Predictions of a model fitted to DFT for possibly hypothetical materials.

With ML-DFT-r2SCAN, we obtain for orthorhombic Li₇CuCo₁₀Ge₁₂ (Amm2) a crystal binding energy relative to isolated atoms of 3.8 eV/atom.